Output of a DFT surrogate for real and hypothetical materials (not calculations).

## fcc cobalt, dilute In dopant
ML-r²SCAN results
ΔH<sub>sol</sub> (elemental solute reference): 0.96 eV

## thallium tetrafluoroaluminate (P4/mbm), neutral Tl vacancy (VTl), thallium chemical potential at its upper limit
ML-r2SCAN+rVV10 results
energy of formation: 3.73 eV

## Bi<sub>2</sub>InSc<sub>4</sub>Te<sub>5</sub> (Pmn2<sub>1</sub>)
ML-r2SCAN+rVV10 results
rigidity modulus: 29.2 GPa

## As<sub>5</sub>Fe<sub>4</sub>Te<sub>3</sub> (P1)
ML-r²SCAN results
isotope-pure κ<sub>ph</sub> at room temperature, averaged over directions (BTE, r2SCAN): 13.1 W m⁻¹ K⁻¹

## orthorhombic PdSi(011)/monoclinic LuTaO<sub>4</sub>(010)
ML-r2SCAN+rVV10 with HSE06 band edges results
remark: this method failed a lab check
electron barrier height: 0.69 eV

## amorphous Ti54Ba28Nb12Ga6 oxide
ML-r2SCAN+rVV10 results
remark: a learned potential made the glass
E-modulus: 76 GPa

## AgNdO<sub>2</sub> (R-3m)
ML-B3LYP results
static dielectric constant ε<sub>0</sub>: 10.4

## Cu(111) deposited on Al-terminated Nb<sub>2</sub>AlC(0001)
ML-r2SCAN+rVV10 results
remark: this method failed a lab check
ideal work of separation: 3.54 J/m2